Machine-learning estimates, not calculations

Crystal & Space group & Case & Method & Result \\
\hline
4H-SiC & P63mc & Lu on Si's site next to N on Si's site & ML-estimated DFT-HSE06 & complex binding energy (positive = bound) for Fermi level in the middle of the gap 1.35 eV \\
cubic diamond (carbon) & - & nearest-neighbor N_i–Be_C pair & estimated DFT-HSE06 & complex binding energy (positive = bound) for neutral pair from neutral constituents 4.82 eV \\
zinc blende SiGe & F-43m & nearest-neighbor Lu_Ge–I_Ge pair, alloy in an ordered configuration & estimated DFT-HSE06 & complex binding energy (positive = bound) for I_Ge[3+] + Lu_Ge[−] -> (I_Ge-Lu_Ge)[2+] 0.98 eV \\
diamond cubic silicon & Fd-3m & nearest-neighbor Na_i–Pd_Si pair & surrogate DFT-HSE06 & complex binding energy (positive = bound) for Pd_Si[0] + Na_i[+] -> (Pd_Si-Na_i)[+] 0.24 eV \\
HZO & Pc & nearest-neighbor O_Hf–Cd_Zr pair, alloy in an ordered configuration & surrogate DFT-HSE06 & complex binding energy (positive = bound) for Fermi level in the middle of the gap 0.6 eV \\
rhombohedral LaAlO3 & R-3c & As on O's site next to interstitial Co & ML-DFT-HSE06 & complex binding energy (positive = bound) for As_O[−] + Co_i[+] -> (As_O-Co_i)[0] 0.72 eV \\
baddeleyite-type hafnium dioxide & - & nearest-neighbor In_Hf–Hf_O pair & ML-estimated DFT-HSE06 & complex binding energy (positive = bound) for Hf_O[6+] + In_Hf[−] -> (Hf_O-In_Hf)[5+] 2.11 eV \\
zinc-blende AlAs & F-43m & Li on Al's site next to Re on Al's site & surrogate DFT-HSE06 & complex binding energy (positive = bound) for Li_Al[−] + Re_Al[+] -> (Li_Al-Re_Al)[0] 1.16 eV \\
bixbyite In2O3 & Ia-3 & Cl on O's site next to Ga on In's site & ML-predicted DFT-HSE06 & complex binding energy (positive = bound) for Cl_O[+] + Ga_In[0] -> (Cl_O-Ga_In)[+] 0.41 eV \\
diamond-cubic germanium & - & nearest-neighbor H_i–Cl_Ge pair & estimated DFT-HSE06 & complex binding energy (positive = bound) for Cl_Ge[0] + H_i[+] -> (Cl_Ge-H_i)[+] 2 eV \\
alpha-quartz germanium oxide & - & nearest-neighbor Li_Ge–C_O pair & ML-estimated DFT-HSE06 & complex binding energy (positive = bound) for Fermi level at the host's own trapped hole's level 7.28 eV \\
rutile stannic oxide & P42/mnm & nearest-neighbor Zn_Sn–C_O pair & surrogate DFT-HSE06 & complex binding energy (positive = bound) for C_O[4+] + Zn_Sn[2−] -> (C_O-Zn_Sn)[2+] 4.84 eV \\
IGZO & P2/m & nearest-neighbor Vac_In–Ca_Ga pair, alloy in an ordered configuration & estimated DFT-HSE06 & complex binding energy (positive = bound) for Ca_Ga[0] + Vac_In[0] -> (Ca_Ga-Vac_In)[0] 1.37 eV \\
α-quartz SiO2 & P3221 & Sc on Si's site next to interstitial Li & ML-DFT-HSE06 & complex binding energy (positive = bound) for Sc_Si[−] + Li_i[+] -> (Sc_Si-Li_i)[0] 1.39 eV \\
monoclinic zirconium oxide & - & nearest-neighbor Si_O–Ga_Zr pair & ML-DFT-HSE06 & complex binding energy (positive = bound) for Ga_Zr[−] + Si_O[4+] -> (Ga_Zr-Si_O)[3+] 3.08 eV \\
beta-gallia & C2/m & nearest-neighbor N_O–Mo_Ga pair & ML-estimated DFT-HSE06 & complex binding energy (positive = bound) for Fermi level at the conduction band minimum 0.08 eV \\
B1 magnesia & - & nearest-neighbor Y_Mg–N_O pair & ML-DFT-HSE06 & complex binding energy (positive = bound) for neutral pair from neutral constituents 4.8 eV \\
w-aluminum nitride & - & nearest-neighbor K_i–Hf_Al pair & surrogate DFT-HSE06 & complex binding energy (positive = bound) for Fermi level at the valence band maximum -0.37 eV \\
alpha-aluminium oxide & R-3c & nearest-neighbor Na_i–F_i pair & ML-estimated DFT-HSE06 & complex binding energy (positive = bound) for F_i[+] + Na_i[+] -> (F_i-Na_i)[2+] -0.02 eV \\
zircon-type ZrSiO4 & - & nearest-neighbor C_i–P_Si pair & ML-DFT-HSE06 & complex binding energy (positive = bound) for neutral pair from neutral constituents 2.42 eV \\
wurtzite zinc(II) oxide & - & nearest-neighbor Cu_i–In_Zn pair & ML-DFT-HSE06 & complex binding energy (positive = bound) for In_Zn[+] + Cu_i[+] -> (In_Zn-Cu_i)[2+] -0.49 eV \\
α-gallium(III) nitride & - & nearest-neighbor Vac_Ga–I_N pair & ML-predicted DFT-HSE06 & complex binding energy (positive = bound) for I_N[2+] + Vac_Ga[−] -> (I_N-Vac_Ga)[+] 4.35 eV \\
cubic yttrium(III) oxide & - & nearest-neighbor Hf_Y–C_Y pair & ML-estimated DFT-HSE06 & complex binding energy (positive = bound) for neutral pair from neutral constituents 2.37 eV \\
zinc blende gallium(III) arsenide & F-43m & nearest-neighbor Vac_Ga–Cl_As pair & surrogate DFT-HSE06 & complex binding energy (positive = bound) for Cl_As[2+] + Vac_Ga[3−] -> (Cl_As-Vac_Ga)[−] 2.7 eV \\